Estimated by a model fitted to DFT

{"formula": "wurtzite ZnO", "case": "Re on Zn's site next to interstitial H", "xc": "estimated HSE06", "remark": "shallow levels aren't counted", "thermodynamic charge transition level (+3/+2) from the valence band [eV]": 1.39}
{"formula": "rutile SnO2", "case": "Be on Sn's site next to W on Sn's site", "xc": "ML-estimated HSE06", "remark": "shallow levels aren't counted", "+2/+1 level relative to the VBM [eV]": 0.27}